According to ML-r2SCAN+rVV10, Li(110) on KCl(001) (rock salt structure) (remark: this method failed a lab check) has a work of separation of 0.22 J/m².

At the ML-r2SCAN+rVV10 level, the Ti-terminated Ti2AlC(0001)–Ni(111) interface (remark: this method failed a lab check) shows a work of separation of 5.44 J/m².

At the ML-r2SCAN+rVV10 level, Os(0001) on WSi2(110) (molybdenum disilicide structure) (remark: this method failed a lab check) shows a work of separation of 5.27 J/m².

According to ML-r2SCAN+rVV10, the N-terminated Ti3AlN(111)–Cu(001) interface (remark: this method failed a lab check) has a work of separation of 3.15 J/m².